Estimated by a model fitted to DFT

With ML-estimated HSE06, we obtain for a Ga_Cd substitution paired with Sn on the Cd site in zinc-blende CdTe in F-43m a binding energy (positive if they attract) (between neutral defects) of 0.17 eV.

Calculations on a nearest-neighbor pair of a molybdenum atom occupying a silicon site and arsenic on the silicon site in silicon with ML-HSE06 yield a fixed-charge binding energy for As_Si(+1) + Mo_Si(0) + e⁻ → As_Si–Mo_Si(0) of 0.58 eV.

Calculations on Fe migration by the interstitial mechanism in Si2N2O in Cmc21 (orthorhombic, charge +1) with estimated r2SCAN yield a kinetic barrier to long-range diffusion of 0.46 eV.

With surrogate HSE06, we obtain for Ag at a site normally held by Al directly beside a single Cr interstitial in sapphire (Al2O3) (remark: shallow levels aren't counted) a transition level above valence band (+3/+2) of 0.16 eV.